ML estimates for materials that may not exist (not calculations).

an ML model of an optimally tuned hybrid with spin-orbit coupling predicts that InScThBaP4 [#37] has a predicted band gap of 0.93 eV.

ML-r2SCAN with HSE06 band edges gives selenium-site germanium in ScCuSrSe2S [#63] (growth conditions most conducive to defect formation) (remark: further charges may be stable) a ΔH_f (E_F = E_VBM + E_g/2) of 2.73 eV.

ML-r²SCAN predicts that the (14-50) face of In3CrF6 (indium chromium fluoride) [#148] has a surface energy σ of 0.17 J/m^2.

an ML model of a dielectric-dependent hybrid + SOC gives the BaGeS3/LaScO3 heterojunction, (001) orientation, at the in-plane lattice constant of SrTiO3 (remark: this method failed a lab check) a CBO (LaScO3 − BaGeS3) of 2.95 eV.

ML-r2SCAN with hybrid band edges predicts that amorphous Al0.5Si0.5O1.27N0.32/ML MoS2 (remark: a learned potential made the glass; this method failed a lab check) has a CBO (Al0.5Si0.5O1.27N0.32 − MoS2) of 2.37 eV.

an ML model of a dielectric-dependent hybrid + SOC gives the β-(AlxGa1−x)2O3 (x = 0.25)/β-(AlxIn1−x)2O3 (x = 0.75) heterojunction, (001) orientation, at the in-plane lattice constant of β-In0.25Ga1.75O3 (remark: this method failed a lab check) a VBO (β-Al0.5Ga1.5O3 − β-Al1.5In0.5O3) of 0.35 eV.

ML-r2SCAN+rVV10 predicts that paired Te-on-Si and Si-on-Te antisites in Tl2SiTe4 [#14] (charge: 0) has a defect formation energy E_form of a closely spaced antisite pair of 2.42 eV.

ML-r²SCAN gives Ta3P2GaC [#102] a G-modulus of 105 GPa.

ML-r²SCAN predicts that InPdU2S4 [Cmcm] has a predicted band gap of 0.00 eV.

an ML model of a dielectric-dependent hybrid + SOC predicts that the SrSnO3/BaxPb1−xSnO3 (x = 0.5) heterojunction, (001) orientation, at the in-plane lattice constant of BaSnO3 (remark: this method failed a lab check) has a CBO (Ba0.5Pb0.5SnO3 − SrSnO3) of -0.50 eV.

ML-r2SCAN+rVV10 gives ML GaS contacted by MoSi2(110) a work per unit area to rigidly separate the interface of 0.58 J/m^2.

ML-r2SCAN+rVV10 with HSE06 band edges predicts that a cubic NaCl(100)/rhombohedral Al2O3(11-23) heterostructure has a VBO (NaCl − Al2O3) of -0.39 eV.